Estimates, from a fitted model

Columns: ML-estimated ΔH_f [eV/atom]; ML-estimated thermal conductivity λ [W/(m K)]
Ni2C3, 0.21, 26.8
Hf0.2Nb0.8C0.967, -0.8, 35.8
Gd3Ru2O10, -2.5, 2.64
NaAs, -0.40, 1.38
MgZn9Cr3CN14, -0.36, 5.7
CuTl, 0.09, 38.7
Cs9Sb4As3O22, -1.9, 1.19
KIF4 (potassium tetrafluoroiodate), -2.0, 0.81
Yb2W3O12, -2.8, 3.44
CsLuSe2, -1.9, 1.71
Ba20As6I12O5, -2.1, 0.72
Ca4P3 (space group R3c), -1.3, 2.72
Ti0.9Sc0.1O1.9709, -3.3, 3.94
Mo1.91Pt2.09, -0.30, 33.6
K5Ga3F14, -3.1, 2.60
CaH4I2O2, -1.3, 1.26
PN (phosphorus mononitride), -0.02, 48.0
Li3Cr2Sb5, -0.30, 5.6
Ca2.27Y0.06F0.73, -1.5, 24.7
K9GdI4O16, -1.6, 0.93
NdOs2, -0.14, 9.8
CaMg3, -0.10, 54
La2GaSbO7, -2.9, 2.43
CrSiS (space group P21/c), -0.53, 5.4